Neural-network predictions for possibly hypothetical materials (not simulated directly).

At the ML-r2SCAN level, tetragonal PuPd₂Si₂ [I4/mmm, tetragonal] shows a maximum plasma frequency of 3.63 eV.